| Formula | Space group | System | Functional | Isotopically pure lattice thermal conductivity [W/(m K)] |
|---|---|---|---|---|
| Gd4Hf3O12 | Amm2, orthorhombic | for T = 300 K | ML-r²SCAN | 4.3 |